# Values estimated by a neural network (not calculations)

Sr2Li4SbTe2Br (No. 156), point defect V_Br (q = 0), at the Br-rich extreme; ML-r2SCAN+rVV10; formation energy E_f 4.30 eV
Si4Sc (R-3m), neutral Si vacancy, Si-rich; ML-r²SCAN; formation energy E_f 1.30 eV
NbNa2Si4O11 (No. 21), point defect V_O (q = 0), at the O-rich extreme; ML-r²SCAN; formation energy E_f 5.48 eV
Bi4HgTe7 (P-3m1), neutral Te vacancy, Te-rich; ML-r2SCAN+rVV10; formation energy E_f 1.40 eV